Predictions of a model fitted to DFT for possibly hypothetical materials (not first-principles results)

Calculations on C10H10Cl2N2O (P-1, no. 2) with ML-r2SCAN+rVV10 yield a valence-band hole effective mass of 8.2 mₑ.

Calculations on C13H12AgN3S2 (P-1, no. 2) with ML-r2SCAN+rVV10 yield a valence-band hole effective mass of 7.1 mₑ.

With ML-r2SCAN+rVV10, we obtain for Rb2HfSnTeSe9 (Pmc21) a valence-band hole effective mass of 1.58 mₑ.

Calculations on Sm8H11P5O4 (P-1, no. 2) with ML-r2SCAN+rVV10 yield a valence-band hole effective mass of 1.08 mₑ.

With ML-r2SCAN+rVV10, we obtain for SnBaTe3 (C2/m, no. 12) a valence-band hole effective mass of 0.60 mₑ.

With ML-r2SCAN+U, we obtain for Ca3V2As4O18 (Imm2) a valence-band hole effective mass of 5.4 mₑ.

With ML-r2SCAN, we obtain for CuZnS2O8 (P21/c, no. 14) a valence-band hole effective mass of 4.9 mₑ.

Calculations on Fr2CuMo2F10 (R3) with ML-r2SCAN yield a valence-band hole effective mass of 24.2 mₑ.

Calculations on GePN3 (P21, no. 4) with ML-r2SCAN yield a valence-band hole effective mass of 2.26 mₑ.

Calculations on Na4Ge5O12 (P-1) with ML-r2SCAN yield a valence-band hole effective mass of 10.2 mₑ.

With ML-r2SCAN, we obtain for HgBi2O4 (P21/c, no. 14) a valence-band hole effective mass of 2.55 mₑ.

With ML-r2SCAN+rVV10, we obtain for CaP (calcium monophosphide) (P-62m, no. 189) a valence-band hole effective mass of 0.54 mₑ.

Calculations on Hf2BiPrO7 (Cc, no. 9) with ML-r2SCAN yield a valence-band hole effective mass of 4.4 mₑ.

Calculations on Pt2BiScO5 (Cmc21) with ML-r2SCAN yield a valence-band hole effective mass of 1.17 mₑ.

Calculations on Ac8H10C8N4O5 (C2/c, no. 15) with ML-r2SCAN+rVV10 yield a valence-band hole effective mass of 3.03 mₑ.

With ML-r2SCAN+rVV10, we obtain for WMo6Se8Br2Cl6 (P-1, no. 2) a valence-band hole effective mass of 4.0 mₑ.

With ML-r2SCAN+rVV10, we obtain for In2Te5O13 (P-1, no. 2) a valence-band hole effective mass of 2.98 mₑ.

Calculations on V3ScO9 (C2/m, no. 12) with ML-r2SCAN+U yield a valence-band hole effective mass of 5.8 mₑ.

With ML-r2SCAN+rVV10, we obtain for PtCs3O2 (Pnnm, no. 58) a valence-band hole effective mass of 8.5 mₑ.

With ML-r2SCAN+rVV10, we obtain for Ge11H9Cl2NO5 (P-1, no. 2) a valence-band hole effective mass of 2.43 mₑ.

With ML-r2SCAN+U+rVV10, we obtain for C7H8ClNOZn (P212121) a valence-band hole effective mass of 6.9 mₑ.

With ML-r2SCAN+rVV10, we obtain for TaPr3O4Br6 (P-421m, no. 113) a valence-band hole effective mass of 2.93 mₑ.

Calculations on MgCdPo2 (R3m) with ML-r2SCAN+rVV10 yield a valence-band hole effective mass of 0.58 mₑ.

Calculations on MnIn3O8 (R-3m, no. 166) with ML-r2SCAN+U+rVV10 yield a valence-band hole effective mass of 3.07 mₑ.